Machine-learning estimates, not calculations

ML-estimated r2SCAN+rVV10 run on cubic Ir(110)/orthorhombic ZrSi(010) finished: work of separation = 5.1 J/m^2
ML-estimated r2SCAN+rVV10 run on rhombohedral AlF3(10-14)/cubic MgAl2O4(110) finished: work of separation = 1.5 J/m^2
ML-estimated r2SCAN+rVV10 run on cubic Fe4N(110)/tetragonal MoO2(101) finished: work of separation = 2.3 J/m^2
ML-estimated r2SCAN+rVV10 run on tetragonal Pd4Se(001)/orthorhombic Ru4Si3(001) finished: work of separation = 3.9 J/m^2
ML-estimated r2SCAN+rVV10 run on cubic V(111)/cubic CoSi2(110) finished: work of separation = 4.6 J/m^2
ML-estimated r2SCAN+rVV10 run on Fm-3m Na2S(111) on Fm-3m CaF2(111) finished: work of separation = 0.3 J/m^2
ML-estimated r2SCAN+rVV10 run on Fm-3m Co2MnAl(110) on R-3m BaGeF6(11-20) (remark: this method failed a lab check: work of separation) finished: work of separation = 0.6 J/m^2
ML-estimated r2SCAN+rVV10 run on RuAl(110) in contact with Sr-ended SrZrO3(010) (remark: this method failed a lab check: a work of adhesion's change between two substrates) finished: work of separation = 1 J/m^2
ML-estimated r2SCAN+rVV10 run on hexagonal Er(10-11)/cubic Pt(100) finished: work of separation = 5.6 J/m^2
ML-estimated r2SCAN+rVV10 run on hexagonal La(0001)/hexagonal Be(0001) finished: work of separation = 2.8 J/m^2
ML-estimated r2SCAN+rVV10 run on monoclinic ZrTe3(001)/tetragonal Pb2ZrTiO6(100) [perovskite (110)] (remark: this method failed a lab check: work of separation) finished: work of separation = 0.4 J/m^2
ML-estimated r2SCAN+rVV10 run on Pm-3m HoHg(110) on Im-3m V(110) finished: work of separation = 3 J/m^2
ML-estimated r2SCAN+rVV10 run on R-3m NaYS2(10-14) on Fm-3m SrO(100) finished: work of separation = 0.7 J/m^2
ML-estimated r2SCAN+rVV10 run on orthorhombic Sr2PdO3(001)/cubic CaO(100) finished: work of separation = 1.1 J/m^2
ML-estimated r2SCAN+rVV10 run on rhombohedral BaTiF6(10-10)/orthorhombic Sr3SiO(010) finished: work of separation = 1.4 J/m^2
ML-estimated r2SCAN+rVV10 run on Cmcm Pd3Te2(010) on P63/mmc Ti(10-10) finished: work of separation = 3.6 J/m^2